Estimated by a model fitted to DFT

Task: estimate the ML-predicted HSE06 result for a nearest-neighbor pair of a Be atom at an interstitial site and C at an Y site in C-type Y2O3 (remark: shallow levels aren't counted).
Answer: -1/-2 level relative to the VBM 4.58 eV